Estimated by a model fitted to DFT

compound	method	remark	work of separation [J/m²]
orthorhombic CaTi2O4(001)/chalcopyrite CuBS2(103) interface	ML-estimated r2SCAN+rVV10	this method failed a lab check: work of separation	1.69